# Predictions of a model fitted to DFT for known or invented materials

## monolayer GeS on graphite
ML-r2SCAN+rVV10 results
unrelaxed separation energy per unit area: 0.33 J/m2

## P63/mmc Nb4AlC3(0001) on Pm-3m LiTl(110)
ML-r2SCAN+rVV10 results
remark: this method failed a lab check
interface separation energy: 2.51 J/m2

## VHf2CaO7 [C2, no. 5]
ML-r2SCAN+U results
remark: without LO-TO splitting
ω_max(Γ): 830 1/cm

## PbTiO3/BaZr0.75Sn0.25O3 grown on PbSnO3(001)
an ML model of a dielectric-dependent hybrid+SOC results
remark: this method failed a lab check
band offset CBM(BaZr0.75Sn0.25O3) − CBM(PbTiO3): 2.06 eV

## amorphous 45SiO2·36HfO2·19SrO
ML-r2SCAN results
remark: a learned potential made the glass
total dielectric constant (electronic + ionic): 9.8

## paraelectric hexagonal GaYO3, (10-11) face
ML-r2SCAN results
specific surface energy: 1.27 J/m2

## W6NbSe8 [P-1, no. 2]
ML-r2SCAN+rVV10 results
estimated band gap: 0.00 eV

## Li6La2LuSc3S12 [P-1]
ML-HSE06 results
estimated band gap: 2.90 eV